The ML-estimated Debye θ of the Al-Co compound Al3Co7 is on the order of 437 kelvin.
The ML-estimated E_g of Cu1.11Ag0.89CdSnTe4 is on the order of 0.63 electron volts.
The ML-estimated highest Raman-active frequency of Ca3Nb2CuO9 (calcium niobium copper oxide) is on the order of 905 cm⁻¹.
The ML-estimated static dielectric constant of CeHfTaSe6 (cerium hafnium tantalum selenide) (Pnma) is on the order of 30.4.